Rough figures, taken from calculations and perturbed at random

approximate HSE06 predicts that C on O's site in HfO2 in Pca21 (remark: the host may rearrange around C_O(+6); C_O(+6) may not be converged; the host may rearrange around C_O(+4)) has a ε(+6/+4) referenced to the valence band edge of 2.39 eV.